Rough figures, taken from calculations and perturbed at random

Nb on Hf's site next to interstitial N in monoclinic HfO2 was studied in approximate HSE06 (remark: Nb_Hf–N_i can rearrange into a lower defect; N_i can rearrange into a lower defect), where its binding energy of the pair in charge state +2 equals 0.22 eV.